Estimates, from a fitted model

ML-estimated band gap [eV]
Fe0.08Os0.92Sb2 is 0.19
MgBr2O6 (P21) is 5.49
CaP2Si is 2.06
InGa0.6Cr0.4CuS3.5 is 1.67
Cl3O6Sc3W is 3.83
CeEuCuSe3 is 1.72
Cs0.75K2.25Sb is 1.08
CeH7PdSr2 is 1.48
IOY is 4.64
Ca7Ir4O19 is 0.61
LiSe4TiTl3 is 1.49
AgIn0.6Ga0.4Se2 is 1.47
MgZrS0.86Se2.14 is 1.83
Ba2InTbTe5 is 1.34
Ca0.1Sr0.9MnO3 is 2.28
Li2.96K0.04N is 2.19
Cu2EuSiTe4 is 1.33
Cu2GeO2Te is 0.98
KGd0.25Pr0.75Se2 is 2.84
Lu2Mo3S12 is 1.77
Rb4S4Si is 3.50
AgGa5Te8 is 1.05
IO9Pr2Sn2 is 3.69
Mg3Si2 is 0.76